Estimated by a model fitted to DFT

Calculations on the cubic LiCl(100)/monoclinic Te2O5(001) interface with ML-r²SCAN+rVV10 yield a work of separation of 0.39 J/m².
With ML-r²SCAN+rVV10, we obtain for the fcc Al(110)/tetragonal BiOBr(001) interface (remark: this method failed a lab check: work of separation) a work of separation of 0.34 J/m².
Calculations on Pbcn FeAl3Si2(001) on Fd-3m PrPt2(100) with ML-r²SCAN+rVV10 yield a work of separation of 3.42 J/m².
Calculations on I4/mmm TiH2(101) on I222 Ag2BaSnSe4(010) with ML-r²SCAN+rVV10 (remark: this method failed a lab check: work of separation) yield a work of separation of 0.9 J/m².
Calculations on the orthorhombic CaAg(001)/body-centered tetragonal In(101) interface with ML-r²SCAN+rVV10 yield a work of separation of 1.56 J/m².
Calculations on the fcc Ag(100)/cubic TiIr3(111) interface with ML-r²SCAN+rVV10 yield a work of separation of 2.89 J/m².
With ML-r²SCAN+rVV10, we obtain for the orthorhombic SiSe2(010)/zinc-blende ZnTe(100) interface a work of separation of 0.35 J/m².
Calculations on Au(111) on MgB-ended MgB2(10−14) (aluminium diboride structure) with ML-r²SCAN+rVV10 (remark: this method has passed no lab check, and failed one on pairs that react) yield a work of separation of 2.4 J/m².
Calculations on the L12 VRh3(111)/orthorhombic Sr2Si(100) interface with ML-r²SCAN+rVV10 (remark: this method failed a lab check: work of separation) yield a work of separation of 1.46 J/m².
Calculations on the body-centered tetragonal In(101)/tetragonal NbP(103) interface with ML-r²SCAN+rVV10 yield a work of separation of 1.43 J/m².
Calculations on the monoclinic Ti8Se3(001)/antifluorite Na2O(110) interface with ML-r²SCAN+rVV10 (remark: this method failed a lab check: work of separation) yield a work of separation of 1.73 J/m².
With ML-r²SCAN+rVV10, we obtain for P4/nmm TaMoN(001) on I4/mmm TiAl3(001) a work of separation of 2.21 J/m².